A machine-learned model estimated all of the following values to approximate the stated functional; they are not calculations or measurements. Some random noise has been added.

In ML-HSE06, the complex binding energy (sum of the two neutral formation energies minus that of the neutral pair) associated with the nearest-neighbour pair of an interstitial Pt atom and N on the O sublattice in bixbyite Sc2O3 is about 4.64 eV.
The ML-HSE06 functional places the neutral binding energy (referenced to the two isolated neutral defects, positive if pairing is favoured) for Cu at a site normally held by Ge next to an interstitial O atom in SiGe, ordered as zinc blende (the real alloy is random) at about 0.89 eV.
The predicted impurity-modified work of separation for an interface holding an amount of S equivalent to 0.75 ML between Nb(110) and Si-ended X1 oxyorthosilicate-type La2SiO5(010) (remark: this method failed a lab check: a work of adhesion's change between two substrates), using ML-r2SCAN+rVV10, is about 0.66 J/m².
At the ML-HSE06 level, the attachment energy (one extra neutral interstitial joining a neutral cluster, positive if bound) for the Al interstitial held at a monovacancy with two Al substituted in its first shell in silicon is about 3.7 eV.
The ML-r2SCAN data give the segregation energy for H at an interstitial site placed at the ScNi2Ga-on-Si(111) interface (remark: an idealized interface) as -1.87 eV.
With the ML-HSE06 functional, the binding energy (cost of moving the two defects far apart, all species neutral) for the first-neighbour pair formed by S at an interstitial site and a single vanadium interstitial in polar orthorhombic HfO2 works out to about 4.30 eV.
With ML-r2SCAN, the segregation energy (dopant energy at the best interface site minus that inside the semiconductor) for the N_Ge substitutional defect where TiSi2 meets Ge(001) (remark: an idealized interface) is -2.2 eV.
[ML-HSE06] The cumulative binding energy for a cluster of three P and one Ge substituted next to a vacancy in silicon (remark: all defects neutral) is 5.6 eV.
For reference, the ML-r2SCAN segregation energy (final minus initial energy as the dopant leaves the semiconductor interior for the best interface site) for Sb at a site normally held by Ge at the buried interface of PtGa2-covered Ge(111) (remark: an idealized interface) is -1.4 eV.
Q: What is the ML-HSE06 pair binding energy for a complex of substitutional S on the Ge site and Al on the Ge sublattice at nearest-neighbour separation in SiGe, ordered as zinc blende (the real alloy is random) (remark: all defects neutral)? A: 1.3 eV.
If you need the neutral binding energy (referenced to the two isolated neutral defects, positive if pairing is favoured) for an extra F atom between lattice sites with an interstitial W atom as its nearest neighbour in zinc-blende CdTe, ML-HSE06 gives 2.30 eV.
For Co at an interstitial site with the O interstitial as its nearest neighbour in rutile TiO2, we find the ML-HSE06 neutral complex binding energy to be 2.1 eV.
Q: What is the ML-r2SCAN work of separation for the Ir(111)/TiN(110) (rock salt structure) boundary decorated with 7.9 F atoms per square nanometre (remark: not checked against measurements)? A: about 0.0 J/m2.
ML-HSE06 predicts the full dissociation energy (cost of separating the cluster into a vacancy and individual dopants, all neutral) for the Zn3GeV cluster in Si to be about 6.19 eV.
Evaluating the work of separation for a layer of TiAl(101) on a substrate of CaZrO3(001) (orthorhombic perovskite structure) with 9.8e14 atoms/cm² of S sandwiched between them (remark: not checked against measurements) with ML-r2SCAN gives 0.8 J/m².
Within ML-r2SCAN, the interfacial segregation energy for Ni3Ge (Cu3Au type) on Si(110) with the Pd interstitial at the interface (remark: an idealized interface) comes to -1.4 eV.
Density functional theory with ML-HSE06 puts the binding energy (separated minus paired, all defects neutral) for the nearest-neighbour pair of an interstitial Ta atom and an interstitial W atom in Sc2O3 at about 0.51 eV.
